Output of a DFT surrogate for materials that may not exist (not first-principles results):

rhombohedral Al18Ga6SiPd9 in R32; ML-r2SCAN meta-GGA; imaginary part of the dielectric constant due to interband transitions at 1.25 eV 33.2
monoclinic Ca2GaAg3GeSb13 in P2_1/m; ML-r2SCAN+rVV10; reflectance at a wavelength of 550 nm 59.5 %
rhombohedral LaAu in R-3m; ML-r2SCAN+rVV10; C13 44 GPa
tetragonal Y8In8Cu4Pd3Rh4 in P4/mmm; ML-r2SCAN meta-GGA; lowest plasma frequency ω_p 2.25 eV